Estimates, from a fitted model

# ML-estimated band gap E_g [electronvolts]; ML-estimated volume per atom [Å³ per atom]
Te0.22Se0.78 is 1.42 27.8
Sn<sub>0.9</sub>Si<sub>0.1</sub>Se<sub>2</sub> is 1.27 26.5
Cs19H19Cd7Sb19C4O4 is 1.09 28.7
Mg<sub>0.8</sub>Zn<sub>0.2</sub>O is 6.04 9.43
Y<sub>4</sub>TeSe<sub>4</sub>O<sub>4</sub> is 1.49 19.94
CaSr3Ge2 is 0.98 32.0
Ca<sub>0.05</sub>TiCo<sub>0.95</sub>Sb is 0.85 17.15
PtC<sub>2</sub>N<sub>2</sub> is 3.25 16.90
AsBaS is 1.48 29.0
LaGaFe$_{2}$S$_{5}$ is 1.16 19.75
Li0.98CdAsS0.02 is 0.65 20.3
PtZr<sub>3</sub>Ba<sub>4</sub>S<sub>12</sub> is 1.45 24.5
BaDy<sub>2</sub>S<sub>4</sub>O<sub>16</sub> is 7.13 13.88
CdLiAs is 0.60 20.2
NaAl(IO3)4 is 4.39 14.69
Cs5Nd(MoO4)4 is 3.96 20.2